Surrogate-model predictions

Ir (100)/HoTe (100) interface / ML-predicted r2SCAN+rVV10 / W_sep: 3.2 J/m²
Pd₃S (001)/Cr₃C (010) interface / ML-predicted r2SCAN+rVV10 / W_sep: 4.3 J/m²